Machine-learning estimates, not calculations

When F-43m NbRuSb(110) on a Fm-3m PbS(100) substrate is calculated with estimated r2SCAN+rVV10, the work of separation W_sep is 1.55 J/m2. When P-31c Ti3O(0001) on a Fm-3m ThO2(111) substrate is calculated with estimated r2SCAN+rVV10 (remark: this method failed a lab check: work of separation), the work of separation W_sep is 2.08 J/m2. When Pnma YF3(010) on a Pnnm CaCl2(100) substrate is calculated with estimated r2SCAN+rVV10, the work of separation W_sep is 0.56 J/m2. We ran estimated r2SCAN+rVV10 on Pmn21 AgCd2GaS4(110) on a C2/m Ga2O3(100) substrate and found that its work of separation W_sep is 0.41 J/m2. We ran estimated r2SCAN+rVV10 on P-6m2 ZrTe(10-10) on I4/mmm TiGa3(101) and found that its work of separation W_sep is 1.01 J/m2. We ran estimated r2SCAN+rVV10 on Pnma TiB(001) on Pmmn Ag3Sn(001) and found that its work of separation W_sep is 2.66 J/m2. We ran estimated r2SCAN+rVV10 on Fm-3m CaO(100) on a R-3c GaF3(10-14) substrate and found that its work of separation W_sep is 0.7 J/m2. We ran estimated r2SCAN+rVV10 on Ca(111) on Mo-ended Mo3Si(110) (A15 structure) (remark: this method has passed no lab check, and failed one on pairs that react) and found that its work of separation W_sep is 2.34 J/m2. When Fddd TiSi2(111) on a Cmc21 Sr2Nb2O7(010) substrate is calculated with estimated r2SCAN+rVV10 (remark: this method failed a lab check: work of separation), the work of separation W_sep is 0.84 J/m2. When P-31c Ti6O(10-10) on a R-3c GaBO3(10-11) substrate is calculated with estimated r2SCAN+rVV10 (remark: this method failed a lab check: work of separation), the work of separation W_sep is 3.02 J/m2. When P4/mmm FePt(001) on a P63/mmc Sc2O2S(0001) substrate is calculated with estimated r2SCAN+rVV10 (remark: this method failed a lab check: work of separation), the work of separation W_sep is 1.65 J/m2. When Ti(0001) bonded to Al-terminated AlB2(0001) is calculated with estimated r2SCAN+rVV10 (remark: this method has passed no lab check, and failed one on pairs that react), the work of separation W_sep is 4.19 J/m2. When Cmcm HfGe2(010) on an I4/mcm Cr5B3(101) substrate is calculated with estimated r2SCAN+rVV10, the work of separation W_sep is 4.1 J/m2. We ran estimated r2SCAN+rVV10 on I-42d CuInSe2(101) on a F-43m LuNiSb(110) substrate and found that its work of separation W_sep is 1.55 J/m2. When P63/mmc PdTe(10-10) on a P63/mmc VP(10-10) substrate is calculated with estimated r2SCAN+rVV10, the work of separation W_sep is 1.13 J/m2. When P4/mbm Nb3B2(110) on a Pm-3m YZn(111) substrate is calculated with estimated r2SCAN+rVV10, the work of separation W_sep is 3.62 J/m2. We ran estimated r2SCAN+rVV10 on Ca(111) bonded to rock salt-structured TaN(110) (remark: this method has passed no lab check, and failed one on pairs that react) and found that its work of separation W_sep is 3.06 J/m2. We ran estimated r2SCAN+rVV10 on Pm-3m NbIr3(110) on an I4/mmm Na3PaF8(110) substrate (remark: this method failed a lab check: work of separation) and found that its work of separation W_sep is 0.86 J/m2. We ran estimated r2SCAN+rVV10 on Pnma Ir3Si4(100) on P21/c Ba2Bi2O5(100) (remark: this method failed a lab check: work of separation) and found that its work of separation W_sep is 1.64 J/m2. We ran estimated r2SCAN+rVV10 on P63/mmc Mg(0001) on a Fm-3m Ni(110) substrate and found that its work of separation W_sep is 3.1 J/m2. When Fm-3m NaI(110) on an I4/mmm Cs2HgO2(001) substrate is calculated with estimated r2SCAN+rVV10, the work of separation W_sep is 0.28 J/m2. When I41/amd ScVO4(100) on an I4/mmm SrO2(001) substrate is calculated with estimated r2SCAN+rVV10, the work of separation W_sep is 0.44 J/m2. We ran estimated r2SCAN+rVV10 on R-3m RbTbS2(10-11) on Pmc21 AlGaN2(010) [wurtzite (10-10)] and found that its work of separation W_sep is 0.64 J/m2. When C2/m NbSb2(10-1) on R-3m LiCoO2(0001) is calculated with estimated r2SCAN+rVV10 (remark: this method failed a lab check: work of separation), the work of separation W_sep is 0.65 J/m2.